Output of a DFT surrogate for known or invented materials (not simulated directly)

Q: What does ML-DFT-r2SCAN give for Na2Ga2GeS6 (Fdd2)?
A: The electronic permittivity by r2SCAN is 4.28.

Task: estimate the ML-DFT-r2SCAN result for Ba(BrO3)2 (Cc).
Answer: electronic permittivity 2.97

Task: estimate the ML-DFT-r2SCAN result for LaLu2TaNb2O12 (P312).
Answer: electronic permittivity by r2SCAN 4.48

Task: estimate the ML-DFT-HSE06 result for C16H12RhN8 (P-1).
Answer: electronic permittivity 3.11

Task: estimate the ML-DFT-HSE06 result for CuNi3Mo8O16 (P1).
Answer: electronic permittivity 6.70

Q: What does ML-r2SCAN+U and HSE06 give for Mn2MgGe4O12 (P4/nbm)?
A: The electronic permittivity is 3.63.

Q: What does ML-DFT-r2SCAN give for K3HoSc2Hg3Te9 (P2_1)?
A: The electronic permittivity by r2SCAN is 7.47.

Q: What does ML-HSE06, on the structure from r2SCAN give for La3Y3WO12 (P1)?
A: The electronic permittivity in HSE06 is 4.07.

Q: What does ML-r2SCAN and r2SCAN+rVV10 give for Ca5GeTe3S3 (C2/m)?
A: The electronic permittivity is 6.73.

Task: estimate the ML-DFT-r2SCAN result for Y4Ti3O12 (P-1).
Answer: electronic permittivity by r2SCAN 4.72

Task: estimate the ML-DFT-r2SCAN result for Na3TbTe3 (R-3).
Answer: electronic permittivity 5.33

Task: estimate the ML-DFT-r2SCAN result for Y2Zr2O2N2I3F (P2_1/m).
Answer: electronic permittivity 5.15

Q: What does ML-r2SCAN+U and HSE06 give for Ta2ZnHgO10 (Pnma)?
A: The electronic permittivity is 3.89.

Task: estimate the ML-DFT-HSE06 result for La7SnTa7MoO32 (P1).
Answer: electronic permittivity 4.51

Task: estimate the ML-r2SCAN+U result for pyrochlore Dy2Sn2O7.
Answer: electronic permittivity 4.03

Q: What does ML-DFT-r2SCAN give for ZnSnSiO5 (C2/c)?
A: The electronic permittivity by r2SCAN is 3.33.